ML estimates (not first-principles results):

[ML-DFT-r2SCAN] Hf6V9Ni5 (C2/m): intrinsic resistivity at 300 K = 121 μΩ-cm
[ML-r²SCAN+rVV10] CsMo3Te3 (P63/m), (21-30) surface: workfunction = 3.27 eV
[ML-DFT-r2SCAN] Cu2ZnSiSe3Te (Cm): average LTC at room temperature excluding isotope scattering, from r2SCAN Boltzmann transport calculations = 5.5 W/m-K
[an ML model of a dielectric-dependent hybrid + spin-orbit coupling] junction between CaSn0.5Ge0.5O3 and NaNbO3, (001) orientation, at the in-plane lattice constant of SrTiO3 (remark: this method failed a lab check): valence band offset ΔE_v (positive if lower in the second layer) = -0.42 eV